# ML estimates (not simulated directly)

BaSnF6 [P21/c, No. 14], Fe replacing Sn by ML-DD-RSH-CAM (remark: further charges may be stable) -> transition level above valence band (0/-1) 5.19 eV
Al7BN8 [Cm, No. 8], Eu replacing Al by ML-r2SCAN with HSE06 band edges (remark: further charges may be stable) -> transition level above valence band (0/-1) 2.93 eV
ReI3 [P21/m, No. 11], Te replacing I by ML-hybrid DFT (HSE06) (remark: further charges may be stable) -> transition level above valence band (0/-1) 1.00 eV
KPuO(AsO4) [Pbcn], interstitial O by ML-r2SCAN+rVV10 with HSE06 band edges (remark: further charges may be stable) -> transition level above valence band (0/-1) 1.98 eV
Mn2Zn2Cd4GaCu3Se12 [P21/c, No. 14], Ga vacancy by ML-r2SCAN with HSE06 band edges (remark: further charges may be stable) -> transition level above valence band (0/-1) 0.42 eV
Ba7Zr(BO3)6 [R-3, No. 148], N replacing O by ML-r2SCAN with HSE06 band edges (remark: further charges may be stable) -> transition level above valence band (0/-1) 2.14 eV
Y3InO6 [R-3, No. 148], native Y interstitial by ML-r2SCAN with HSE06 band edges (remark: further charges may be stable) -> transition level above valence band (0/-1) 4.41 eV
GaSe [P-6m2], Br on Se's site by ML-hybrid DFT (HSE06) (remark: further charges may be stable) -> transition level above valence band (0/-1) 1.37 eV
PdP2O6 [Pmna], O vacancy by ML-DD-RSH-CAM (remark: further charges may be stable) -> transition level above valence band (0/-1) 5.12 eV
CaO3 [Aea2], interstitial H by ML-hybrid DFT (HSE06) (remark: further charges may be stable) -> transition level above valence band (0/-1) 1.05 eV
tetragonal Ba2MgSi2O7, K replacing Ba by ML-r2SCAN with HSE06 band edges (remark: further charges may be stable) -> transition level above valence band (0/-1) 1.52 eV
SrCaS2 [R-3m, No. 166], Ga replacing Ca by ML-r2SCAN+rVV10 with HSE06 band edges (remark: further charges may be stable) -> transition level above valence band (0/-1) 2.20 eV
FrGdZnS3 [Cmcm, No. 63], Li replacing Fr by ML-r2SCAN+rVV10 with HSE06 band edges (remark: further charges may be stable) -> transition level above valence band (0/-1) 2.41 eV
InAlS3 [Cmc21, No. 36], H at an interstitial site by ML-hybrid DFT (HSE06) (remark: further charges may be stable) -> transition level above valence band (0/-1) 2.36 eV
LaBO3 [Cmcm, No. 63], N replacing O by ML-hybrid DFT (HSE06) (remark: further charges may be stable) -> transition level above valence band (0/-1) 2.38 eV
BaSi(PO4)2 [C2/m, No. 12], F replacing Ba by ML-hybrid DFT (HSE06) (remark: further charges may be stable) -> transition level above valence band (0/-1) 1.28 eV
BaLaF5 [P21/c, No. 14], native La interstitial by ML-hybrid DFT (HSE06) (remark: further charges may be stable) -> transition level above valence band (0/-1) 8.40 eV
LiMg4SbTe3 [R3m, No. 160], Si replacing Te by ML-r2SCAN+rVV10 with HSE06 band edges (remark: further charges may be stable) -> transition level above valence band (0/-1) 0.66 eV
Ga17O21N3 [P1, No. 1], N-on-Ga antisite defect by ML-r2SCAN with HSE06 band edges (remark: further charges may be stable) -> transition level above valence band (0/-1) 2.64 eV
K2AgSb [Cmcm], Sr on Ag's site by ML-r2SCAN+rVV10 with HSE06 band edges (remark: further charges may be stable) -> transition level above valence band (0/-1) 1.80 eV
Cu2GaAlSe4 [I-42m, No. 121], N replacing Se by ML-DD-RSH-CAM (remark: further charges may be stable) -> transition level above valence band (0/-1) 0.93 eV
Y4TeS5 [C2/m, No. 12], S vacancy by ML-hybrid DFT (HSE06) (remark: further charges may be stable) -> transition level above valence band (0/-1) 1.51 eV
SiP2O7 [P63/m, No. 176], Nb replacing Si by ML-r2SCAN with HSE06 band edges (remark: further charges may be stable) -> transition level above valence band (0/-1) 5.66 eV
CH10AlFN2O6P2 [Cmcm, No. 63], O-on-F antisite defect by ML-r2SCAN+rVV10 with HSE06 band edges (remark: further charges may be stable) -> transition level above valence band (0/-1) 2.85 eV